A fitted model's guesses for known or invented materials (not calculations)

With ML-r²SCAN, we obtain for Sr7LaAg8Pd8 (Pbcm) a bulk modulus B_0 of 60 GPa.
With ML-r²SCAN+rVV10, we obtain for H3Li2N3O7Ti6 (P2_1) a bulk modulus B_0 of 108 GPa.
Calculations on CuO8RbTc2 (P-3) with ML-r²SCAN yield a bulk modulus B_0 of 16.8 GPa.
With ML-r²SCAN, we obtain for InRu2V (Fm-3m) a bulk modulus B_0 of 230 GPa.
With ML-r²SCAN+rVV10, we obtain for CuMo7S16 (Cm) a bulk modulus B_0 of 51.9 GPa.
With ML-r²SCAN+rVV10, we obtain for Ba2Ga2Se5 (Pbca) a bulk modulus B_0 of 35.8 GPa.
Calculations on Al6Ni5O14 (Pmma) with ML-r²SCAN yield a bulk modulus B_0 of 205 GPa.
Calculations on F10MnSn4 (I4/m) with ML-r²SCAN+U yield a bulk modulus B_0 of 35.8 GPa.